Learned estimates of DFT results for real and hypothetical materials:

According to ML-r2SCAN, the (001) surface of Ta2Co in I4/mcm has an Ead of N using r²SCAN of -2.96 eV.
At the ML-RPBE level, a LiNiNbO₄(110) slab in #91 shows a RPBE ΔE_ads(*H) of 0.02 eV.
According to ML-RPBE, a TaRh₃GaSi(101̄0) slab in #156 has a RPBE ΔE_ads(*N) of -0.81 eV.
According to ML-RPBE, the (111) surface of Ca3Pd2Ge7 in Cmmm has a RPBE ΔE_ads(*H) of 0.06 eV.